Properties predicted by machine learning (not first-principles results):

ML-r²SCAN run on cubic Ga₃IrBa (211) [Pm-3m, cubic] finished: surface energy = 0.95 J/m2